Machine-learning estimates, not calculations

Task: estimate the ML-estimated DFT-HSE06 result for a pair made of a Cl interstitial and a H interstitial in InP (remark: shallow levels aren't counted).
Answer: E_CBM - E(+2/0) 0.95 eV

Q: What does ML-predicted DFT-HSE06 give for Cl on C's site next to Zn on C's site in 4H-SiC (space group P63mc) (remark: shallow levels aren't counted)?
A: The E_CBM - E(+3/+2) is 2.96 eV.